Compound; Space group; Case; Theory; Remark; Result
EuIn7O12; C2/c; calcium incorporated on the indium sublattice; ML-DD-RSH-CAM; further charges may be stable; transition level above valence band (0/-1) 1.6 eV
Bi2ZrTiO7; P1; -; ML-r²SCAN+U; without LO-TO splitting; top optical phonon 803 cm⁻¹
amorphous Si-Al-Ta-O-N (cation ratio Si:Al:Ta = 70:27:3, N/(N+O) = 0.4); -; -; an ML model of a learned potential; -; density 2.9 g/cm³
PtSbSe; I41/acd; -; ML-r²SCAN+rVV10; -; predicted band gap 0.0 eV
Sr3Al8Bi4O22; Im-3m; (211) surface; ML-r²SCAN+rVV10; -; work function 5.3 eV
Nd14Li2P6S7; P63/mmc; (0001) surface; ML-r2SCAN; -; surface energy 0.9 J/m²
amorphous La56Sb25Ta19 oxynitride with 39% N; -; -; an ML model of a learned potential; -; density 6.1 g/cm³
CsNaWF6; P-31c; -; ML-HSE06; -; predicted band gap 2.2 eV
N2MoO6; P-1; (010) surface, from the bulk band edges; ML-HSE06; -; ionization potential 8.2 eV
a-SiO2/(C,Dy)O_x/a-HfO2 (C:Dy = 50:50 in the interlayer); -; -; ML-r2SCAN; "a learned potential made the glass; this method failed a lab check; the HfO2 is largely crystalline"; threshold shift -0.40 V
Ni8O15; P3; -; ML-DD-r²SCANH with spin-orbit coupling; -; predicted band gap 1.6 eV
single-layer ZrS2 on a HfSiS electrode; -; -; ML-r²SCAN+rVV10; -; unrelaxed work of separation 0.3 J/m²